# Approximate values from a learned model for materials that may not exist (not first-principles results)

Task: estimate the ML-r²SCAN result for SnTiO₄ (Cmmm).
Answer: C33 477 GPa

Q: What does ML-r²SCAN give for amorphous Hf55B45 (remark: a learned potential made the glass)?
A: The average coordination number is 11.

Task: estimate the ML-r²SCAN result for LaIr₂Au₂ (P4/nmm).
Answer: Poisson's coefficient ν 0.38

Task: estimate the ML-r2SCAN+U result for AgMgWF₇ (Cmc2₁).
Answer: predicted lowest direct bandgap 2.3 eV

Task: estimate the ML-r²SCAN result for SiZrCIn (R3m).
Answer: 550 nm reflectance 50 %

Task: estimate the ML-r2SCAN+rVV10 result for TlTb4Te3 (P2/c).
Answer: interband imaginary permittivity ε″ at 3 eV 6.5

Q: What does ML-r2SCAN+rVV10 give for amorphous Si68H24N8 at 2.068 g/cm³ (remark: a learned potential made the glass; the potential biases the coordination)?
A: The average coordination number is 4.

Task: estimate the ML-r²SCAN result for ordered Sr₀.₅Ca₀.₅Mg (P4/mmm).
Answer: interband imaginary permittivity ε″ at 1.5 eV 8

Q: What does ML-r2SCAN shifted to the HSE06 gap give for Cs₂Cd₃F₈ (C2/m)?
A: The direct optical absorption coefficient α at λ = 589 nm is 0 per μm.

Task: estimate the ML-r2SCAN+rVV10 result for Fr₂RbTl₃I₆ (C2/m).
Answer: DFT+SOC formation energy -1.1 eV per atom

Q: What does ML-r²SCAN give for Ir(OH)₃ (P2₁2₁2₁)?
A: The net magnetic moment μ is 0.00 μB per atom.

Q: What does ML-r2SCAN+rVV10 give for BaHfSe₃ (P6₃/mmc)?
A: The C13 is 29 GPa.

Task: estimate the ML-r²SCAN result for BaBe₁₂Al₂GeS₂₁ (P2₁).
Answer: maximum thickness-shear electromechanical coupling coefficient k² 1 %

Task: estimate the ML-r²SCAN result for BaPd₂InSi (P4/nmm).
Answer: average acoustic velocity 2.0 km s⁻¹

Task: estimate the ML-r2SCAN+rVV10 with HSE06 band edges result for Al incorporated on the Sn sublattice in PbAu₂SnSe₄ (C222₁) (at the allowed chemical potentials that minimize its formation energy) (remark: further charges may be stable).
Answer: ΔEf(q = 0) with the Fermi energy at the VBM 0.7 eV

Task: estimate the ML-HSE06 + SOC result for the interface of Ga₀.₆₈₇₅In₀.₃₁₂₅Sb with InAs, coherently strained to (001)-oriented In₀.₂₅Ga₀.₇₅Sb.
Answer: predicted band gap Eg of the first layer 0.29 eV